ML-r2SCAN gives Ta9Hf4GePC8 in Cm, no. 8 an unscreened plasma frequency of 3.02 eV.